Within ML-HSE06 hybrid DFT, glassy GaSiAsSeS (atomic ratio Ga:Si:As:Se:S = 7:10:30:25:28) (remark: a learned potential made the glass) is found to have a predicted E_g (without band tails) of 2.36 eV. Within ML-r²SCAN+U, Na2CaGeO4 (Pmn21) (remark: without LO-TO splitting) is found to have a highest-frequency Γ mode without LO–TO splitting of 739 1/cm. Within ML-r²SCAN+rVV10, Ag5GaS4 (No. 19) is found to have an E_form of -0.29 eV atom⁻¹. Within ML-r²SCAN+rVV10, amorphous Nb70Si17Ba8Al5 oxide (remark: a learned potential made the glass) is found to have a ρ of 4.02 g/cm^3. The (101) surface of NiPt6In (P4/mmm) was studied in ML-RPBE, where its RPBE adsorption energy of S equals -1.41 eV. Within ML-r²SCAN+rVV10, BK5Se4 (No. 31) is found to have a κ_L (avg., isotopically pure, 300 K, r2SCAN-BTE) of 0.47 W m-1 K-1. Within ML-r2SCAN meta-GGA, CoMgRuTi (No. 216) is found to have a bulk modulus B_0 of 142 GPa. Within ML-r²SCAN with hybrid band edges, amorphous B0.5Si0.5O0.39N0.91 on GaN (remark: a learned potential made the glass; this method failed a lab check) is found to have a conduction-edge offset (barrier for electrons) of 3.18 eV. Within ML-r²SCAN and r²SCAN+rVV10, AlBrO3Te (No. 14) is found to have a static dielectric constant ε_0 of 9.7. the As3N6Sc(111) surface (No. 206) was studied in ML-r2SCAN meta-GGA, where its ionization potential equals 5.57 eV. Within ML-r²SCAN+rVV10 with HSE06 band edges, the interface between Cu (001) and Sr-terminated SrZrO3 (010) is found to have an electron Schottky barrier of 1.88 eV. Within ML-r²SCAN+rVV10, In2Sn3IrSe6O5 (Pm) is found to have a modulus of rigidity of 22.8 GPa.